## InGaSb (25% In)–In0.25Al0.75As0.3125Sb0.6875 heterointerface, coherently strained to (001)-oriented InAs
ML-HSE06 with spin–orbit coupling results
remark: this method failed a lab check
ΔEc (In0.25Al0.75As0.3125Sb0.6875 relative to In0.25Ga0.75Sb): 0.47 eV